Estimates only: a machine-learned model predicted what each named method would give, and no value below is a calculation or measurement. Some random noise has been added.

ML-estimated HSE06 predicts the interstitial trapping energy for a cluster of four In substituted next to a vacancy in silicon after capturing Co at an interstitial site (remark: all defects neutral) to be 1.7 eV.
Note on Ta at a site normally held by Si immediately neighbouring a single Nb interstitial in SiGe (F-43m): pair stabilization energy (energy saved by combining two neutral defects into a neutral complex) with ML-estimated HSE06 is 1.6 eV.
Within ML-estimated HSE06, the binding energy (drop in energy from two distant neutral defects to one neutral pair) for Mo substituting for Ga and the N_i defect on neighbouring sites in wurtzite GaN comes to about 1.9 eV.
The ML-estimated r2SCAN+rVV10 functional places the work of adhesion (energy per area to part the interface into relaxed surfaces, leaving the impurity where the energy is lower) for the Pb(111)/scheelite-type HfGeO4(112) stack with 1.2e15 Cl atoms per square centimetre between the layers (remark: this method failed a lab check: a work of adhesion's change between two substrates) at about 0.8 J/m².
The ML-estimated r2SCAN functional places the interfacial segregation energy for the Hf_i defect at the interface of YSi on Ge(001) (remark: an idealized interface) at -0.7 eV.
Based on ML-estimated r2SCAN, the interfacial segregation energy (energy at the preferred interface site, taking the semiconductor interior as zero) for a single Se atom replacing Si at the interface of TaRh3 (relaxed from COD 1537859) on Si(001) (remark: an idealized interface) is estimated at -1.2 eV.
The ML-estimated HSE06 neutral-pair binding energy for a complex of a single Ru interstitial and La at a site normally held by Ge at nearest-neighbour separation in SiGe (F-43m) is 2.5 eV.
The pair binding energy (energy of the isolated neutral defects minus that of the neutral pair) for a pair of adjacent defects in litharge-type SnO comprising the P-on-O substitution and the V_O defect, according to ML-estimated HSE06, is 1.5 eV.
According to ML-estimated HSE06, the defect-pair binding energy (all species neutral, positive for attraction) for a complex of a single Mn interstitial and an extra H atom between lattice sites at nearest-neighbour separation in bulk 2H-WS2 equals 1.95 eV.
Going by ML-estimated r2SCAN, the work of separation for an interface holding B at 0.56 monolayer coverage between Pd(001) and HfO2(210) (polar orthorhombic hafnia structure) (remark: not checked against measurements) should be 0.93 J/m².
Note that the ML-estimated HSE06 defect-defect binding energy for Be at a site normally held by Ge as a nearest neighbour of a monovacancy in germanium (remark: all defects neutral) is 0.4 eV.
The relaxed work of separation (cost per unit area of detaching the film, with the impurity on the more favourable face) that ML-estimated r2SCAN assigns to Pb(001) on lithium niobate-type LiNbO3(11-20) with H at 4.9 atoms per nm² trapped beneath the film (remark: not checked against measurements) is 0.2 J/m².
Question: For a single B interstitial directly beside a single Ga vacancy in β-Ga2O3, what is the defect-pair binding energy (all species neutral, positive for attraction) in ML-estimated HSE06? Answer: 8.8 eV.
